Within ML-r2SCAN shifted to the HSE06 gap, KTl2InF6 [Fm-3m] is found to have an ideal solar cell efficiency for a 0.5 μm thick absorber with direct absorption only of 0.0 %.

monoclinic Ni₂Sn₃O₈ (nickel tin oxide) [C2/c] was studied in ML-r2SCAN+U shifted to the HSE06 gap, where its ideal solar cell efficiency for a 0.5 μm thick absorber with direct absorption only equals 1.0 %.

Within ML-r2SCAN+rVV10 shifted to the HSE06 gap, K2AgVSe4 [I-42m] is found to have an ideal solar cell efficiency for a 0.5 μm thick absorber with direct absorption only of 22.8 %.

Within ML-r2SCAN+rVV10 shifted to the HSE06 gap, triclinic Li₄Pu₂I₃BrCl₈ [P1̄] is found to have an ideal solar cell efficiency for a 0.5 μm thick absorber with direct absorption only of 25.0 %.

cubic NiGa₂O₄ (nickel gallium oxide) [Fd3̄m] was studied in ML-r2SCAN shifted to the HSE06 gap, where its ideal solar cell efficiency for a 0.5 μm thick absorber with direct absorption only equals 0.0 %.

orthorhombic Fr₂RbH₂₄N₉ [C222₁] was studied in ML-r2SCAN+rVV10 shifted to the HSE06 gap, where its ideal solar cell efficiency for a 0.5 μm thick absorber with direct absorption only equals 0.2 %.

Within ML-r2SCAN+U+rVV10 shifted to the HSE06 gap, orthorhombic KYVCl₆ (potassium yttrium vanadium chloride) [Pna2₁] is found to have an ideal solar cell efficiency for a 0.5 μm thick absorber with direct absorption only of 0.1 %.

Within ML-r2SCAN shifted to the HSE06 gap, monoclinic Sr₆La₆PuN₁₂ (strontium lanthanum plutonium nitride) [Cm] is found to have an ideal solar cell efficiency for a 0.5 μm thick absorber with direct absorption only of 25.1 %.

Within ML-r2SCAN+U shifted to the HSE06 gap, orthorhombic TlAu₄(PO₄)₃ [Pnnm] is found to have an ideal solar cell efficiency for a 0.5 μm thick absorber with direct absorption only of 6.2 %.

triclinic C₉H₇SnO₇ [P1̄] was studied in ML-r2SCAN+rVV10 shifted to the HSE06 gap, where its ideal solar cell efficiency for a 0.5 μm thick absorber with direct absorption only equals 2.0 %.

Within ML-r2SCAN shifted to the HSE06 gap, tetragonal YOAt [P4/nmm] is found to have an ideal solar cell efficiency for a 0.5 μm thick absorber with direct absorption only of 0.3 %.

rhombohedral NaBaAl₉O₁₅ (sodium barium aluminum oxide) [R3c] was studied in ML-r2SCAN shifted to the HSE06 gap, where its ideal solar cell efficiency for a 0.5 μm thick absorber with direct absorption only equals 0.0 %.

Within ML-r2SCAN+rVV10 shifted to the HSE06 gap, monoclinic HSbTeO₅ [P2₁/c] is found to have an ideal solar cell efficiency for a 0.5 μm thick absorber with direct absorption only of 0.0 %.

Within ML-r2SCAN+rVV10 shifted to the HSE06 gap, monoclinic Sr₂AlSiP [P2₁/m] is found to have an ideal solar cell efficiency for a 0.5 μm thick absorber with direct absorption only of 12.7 %.

AgSb(SO4)2 [R-3] was studied in ML-r2SCAN shifted to the HSE06 gap, where its ideal solar cell efficiency for a 0.5 μm thick absorber with direct absorption only equals 0.0 %.

orthorhombic GaAt [Cmcm] was studied in ML-r2SCAN shifted to the HSE06 gap+SOC, where its ideal solar cell efficiency for a 0.5 μm thick absorber with direct absorption only equals 26.7 %.

Within ML-r2SCAN+rVV10 shifted to the HSE06 gap, triclinic C₁₁H₉ClV₂O₄ [P1̄] is found to have an ideal solar cell efficiency for a 0.5 μm thick absorber with direct absorption only of 2.8 %.

Within ML-r2SCAN+rVV10 shifted to the HSE06 gap, C18H18In2O8 [P-1] is found to have an ideal solar cell efficiency for a 0.5 μm thick absorber with direct absorption only of 0.0 %.

Within ML-r2SCAN shifted to the HSE06 gap, hexagonal MgTa₂O₆ (magnesium tantalum oxide) [P6₃mc] is found to have an ideal solar cell efficiency for a 0.5 μm thick absorber with direct absorption only of 0.2 %.

Within ML-r2SCAN+rVV10 shifted to the HSE06 gap, orthorhombic ordered CdTe₀.₈S₀.₂ [Imm2] is found to have an ideal solar cell efficiency for a 0.5 μm thick absorber with direct absorption only of 29.5 %.

Within ML-r2SCAN+rVV10 shifted to the HSE06 gap, SbBr5 [C2/m] is found to have an ideal solar cell efficiency for a 0.5 μm thick absorber with direct absorption only of 20.2 %.

Sr2GaO4 [P21/c] was studied in ML-r2SCAN+U shifted to the HSE06 gap, where its ideal solar cell efficiency for a 0.5 μm thick absorber with direct absorption only equals 0.0 %.

Within ML-r2SCAN shifted to the HSE06 gap, MgHfGeO5 [C2/c] is found to have an ideal solar cell efficiency for a 0.5 μm thick absorber with direct absorption only of 0.1 %.

tetragonal CsLiZnSe₂ (cesium lithium zinc selenide) [I4̄m2] was studied in ML-r2SCAN shifted to the HSE06 gap, where its ideal solar cell efficiency for a 0.5 μm thick absorber with direct absorption only equals 4.9 %.